# A fitted model's guesses for materials that may not exist (not first-principles results)

Na₂Cd₂Si₅Se₇S₆ in Pmm2, no. 25 by ML-DD-r2SCANH with spin-orbit coupling -> excess of the least direct gap over the band gap by DD-r2SCANH 0.018 eV
Sr2Sn3O8 in C2/m by ML-DD-r2SCANH with spin-orbit coupling -> excess of the least direct gap over the band gap by DD-r2SCANH 0.325 eV
Sr2BiAlO5 in P21 by ML-DD-r2SCANH with spin-orbit coupling -> excess of the least direct gap over the band gap by DD-r2SCANH 0.125 eV
LaYTe₃ in P2₁/c, no. 14 by ML-DD-r2SCANH with spin-orbit coupling -> excess of the least direct gap over the band gap by DD-r2SCANH 0.075 eV
NaScTiO₄ in Pmc2₁, no. 26 by ML-DD-r2SCANH -> excess of the least direct gap over the band gap by DD-r2SCANH 0.015 eV
C₁₈H₁₅NO₂ in P-1, no. 2 by ML-DD-r2SCANH with spin-orbit coupling -> excess of the least direct gap over the band gap by DD-r2SCANH 0.047 eV
P₂AlS₁₀ in P2₁2₁2, no. 18 by ML-DD-r2SCANH with spin-orbit coupling -> excess of the least direct gap over the band gap by DD-r2SCANH 0.030 eV
AgIn₂AsS₂ in Cc, no. 9 by ML-DD-r2SCANH with spin-orbit coupling -> excess of the least direct gap over the band gap by DD-r2SCANH 0.000 eV
PrAs₃O₉ in C222₁, no. 20 by ML-DD-r2SCANH with spin-orbit coupling (remark: 4f levels left out) -> excess of the least direct gap over the band gap by DD-r2SCANH 0.011 eV
BaYAgSe3 in P21/m by ML-DD-r2SCANH with spin-orbit coupling -> excess of the least direct gap over the band gap by DD-r2SCANH 0.033 eV
Mg2SnO4 in Imma by ML-DD-r2SCANH -> excess of the least direct gap over the band gap by DD-r2SCANH 0.016 eV
CsLuCaS3 in Cmcm by ML-DD-r2SCANH with spin-orbit coupling -> excess of the least direct gap over the band gap by DD-r2SCANH 0.265 eV
SbN₂ in P-1, no. 2 by ML-DD-r2SCANH -> excess of the least direct gap over the band gap by DD-r2SCANH 0.216 eV
GeTiBi₂F₁₂ in P3, no. 143 by ML-DD-r2SCANH with spin-orbit coupling -> excess of the least direct gap over the band gap by DD-r2SCANH 0.024 eV
KPF₆ in R-3, no. 148 by ML-DD-r2SCANH with spin-orbit coupling -> excess of the least direct gap over the band gap by DD-r2SCANH 0.010 eV
Sr₃Ga₂O₃(BO₃)₂ in P-3m1, no. 164 by ML-DD-r2SCANH with spin-orbit coupling -> excess of the least direct gap over the band gap by DD-r2SCANH 0.050 eV
ThTi2O6 in C2/c by ML-DD-r2SCANH with spin-orbit coupling -> excess of the least direct gap over the band gap by DD-r2SCANH 0.049 eV
P₂PbO₄ in Fd-3m, no. 227 by ML-DD-r2SCANH with spin-orbit coupling -> excess of the least direct gap over the band gap by DD-r2SCANH 0.034 eV
Ta₃V₅O₂₀ in P4, no. 75 by ML-DD-r2SCANH with spin-orbit coupling -> excess of the least direct gap over the band gap by DD-r2SCANH 0.016 eV
CaSrSe₂ in R-3m, no. 166 by ML-DD-r2SCANH with spin-orbit coupling -> excess of the least direct gap over the band gap by DD-r2SCANH 0.814 eV
K₄ZnO₃ in Cc, no. 9 by ML-DD-r2SCANH with spin-orbit coupling -> excess of the least direct gap over the band gap by DD-r2SCANH 0.014 eV
Li2SrGeS4 in I-42m by ML-DD-r2SCANH with spin-orbit coupling -> excess of the least direct gap over the band gap by DD-r2SCANH 0.000 eV
Cs3Sr2MgBi3O9 in P-1 by ML-DD-r2SCANH with spin-orbit coupling -> excess of the least direct gap over the band gap by DD-r2SCANH 0.048 eV
KPS₂ in C2/c, no. 15 by ML-DD-r2SCANH with spin-orbit coupling -> excess of the least direct gap over the band gap by DD-r2SCANH 0.055 eV
Sb₄Te₃S₃ in P2₁/m, no. 11 by ML-DD-r2SCANH with spin-orbit coupling -> excess of the least direct gap over the band gap by DD-r2SCANH 0.073 eV
Al₂HfO₅ in Imm2, no. 44 by ML-DD-r2SCANH with spin-orbit coupling -> excess of the least direct gap over the band gap by DD-r2SCANH 0.102 eV
MgInSbS in Pca21 by ML-DD-r2SCANH with spin-orbit coupling -> excess of the least direct gap over the band gap by DD-r2SCANH 0.009 eV
KYSe₂ in R-3m, no. 166 by ML-DD-r2SCANH with spin-orbit coupling -> excess of the least direct gap over the band gap by DD-r2SCANH 0.907 eV
CdSO₄ in Pna2₁, no. 33 by ML-DD-r2SCANH with spin-orbit coupling -> excess of the least direct gap over the band gap by DD-r2SCANH 0.128 eV
Al₁₇As₁₈H₃ in R3m, no. 160 by ML-DD-r2SCANH -> excess of the least direct gap over the band gap by DD-r2SCANH 0.040 eV
Ca2PoO in P4/nmm by ML-DD-r2SCANH with spin-orbit coupling -> excess of the least direct gap over the band gap by DD-r2SCANH 0.028 eV